Compound	Symmetry	Case	Functional	Remark	Result
KRbAl6B8O24	P3m1	-	ML-DFT-r2SCAN	-	G 40 GPa
B0.38Si0.38Zr0.24O0.831N0.653 glass	-	-	ML-DFT-r2SCAN	a learned potential made the glass	static k value 9
Ba5V2RhO7	R32	-	ML-DFT-r2SCAN	without LO-TO splitting	highest phonon wavenumber at q = 0 (without LO–TO splitting) 666 cm⁻¹
Sr8PdBi5 (120) surface	Amm2	-	ML-r2SCAN+rVV10	-	WF 3.2 eV
interface between Os (0001) and lithium niobate-structured LiTaO3 (11−20)	-	-	ML-r2SCAN+rVV10	this method failed a lab check	separation work 1.8 J m⁻²
K45Hf29N26 glass (mass density 2.160 g cm⁻³)	-	-	ML-r2SCAN+rVV10	a learned potential made the glass	Young's modulus 30 GPa
YRhPdSi2	I-4m2	-	ML-DFT-r2SCAN	-	room-temperature resistivity 22 μΩ·cm
GaAs/In0.3125Al0.6875As0.4375P0.5625 heterostructure grown on In0.25Ga0.75As(110)	-	-	ML-HSE06 + SOC	this method failed a lab check	hole barrier from GaAs into In0.3125Al0.6875As0.4375P0.5625 0.6 eV
Pt host with Re solute at T = 600 K	-	-	ML-DFT-r2SCAN	-	ΔG_seg at grain boundaries 0.0 eV
amorphous SiO2–HfO2 dielectric stack incorporating a layer of V–Al–O with cation fractions of 75% V and 25% Al	-	-	ML-DFT-r2SCAN	a learned potential made the glass; this method failed a lab check; the HfO2 is largely crystalline	ΔVT -0.07 V
orthorhombic AgGaS2	-	hafnium dopant on a gallium site, at the chemical potential limit most favorable to the defect	ML-r2SCAN with HSE06 band edges	further charges may be stable	formation energy (EF = Eg/2) 0.9 eV
Pd	-	isolated Cu solute atom	ML-DFT-r2SCAN	-	enthalpy of solution from the pure element -0.2 eV
Ho4CSe3	Cmmm	(100) surface	ML-DFT-r2SCAN	-	specific surface energy 0.7 J m⁻²
Sr3Ca5Ga4Cu2Pt2	Amm2	(100) surface	ML-DFT-r2SCAN	-	specific surface energy 0.6 J m⁻²
Sr2CuO2Br	R-3m	fluorine dopant on an oxygen site	ML-r2SCAN with HSE06 band edges	further charges may be stable	(+/0) CTL above the VBM 3.0 eV
SnSb2Se6	P-1	-	ML-HSE06 with spin-orbit coupling where it matters, averaged at 300 K, over all directions	-	HSE06 mean hole effective mass mh* 0.7 m₀
K2Sr2SiNi2H6F8	P-1	-	ML-DFT-r2SCAN	-	ΔHf -2.2 eV per atom
Er2Ir3Al	P63/mmc	-	ML-DFT-PBEsol	4f levels left out	estimated Eg 0.0 eV
YInSe2	R-3m	-	ML-DFT-r2SCAN	-	r2SCAN-calculated ε_inf 8
C6H12CaMnO12	C2/c	(100) surface, from the bulk band edges	ML-DFT-HSE06	-	ionization energy 6.0 eV
D0a MoNi3 (100) surface	-	-	ML-DFT-r2SCAN	-	r²SCAN ΔE_ads(H) -0.9 eV
BaZn6H6O10 (01-12) surface	P-3m1	-	ML-r2SCAN+rVV10	-	specific surface energy 0.8 J m⁻²
TiAl on CdSe(000-1)	-	-	ML-DFT-r2SCAN	-	interfacial energy γ 0.0 J m⁻²
film of hexagonal La (0001) on BaMg2Sb2 (0001)	-	-	ML-r2SCAN+rVV10	this method failed a lab check	ideal work of separation (W_sep) 1.4 J m⁻²